A fitted model's guesses for real and hypothetical materials (not first-principles results)

| Formula | Space group | Method | Remark | Highest zone-center phonon [cm-1] |
|---|---|---|---|---|
| BaIn2O4 | P6_322 | ML-r²SCANh | without LO-TO splitting | 674 |
| ZrTiVO6 | C2 | ML-r²SCAN | without LO-TO splitting | 777 |